Machine-learning estimates, not calculations

film of LuRh$_{2}$(110) on ZrB$_{2}$(11$\bar{2}$0) | ML-predicted r2SCAN+rVV10 | ideal work of separation 4.8 J m-2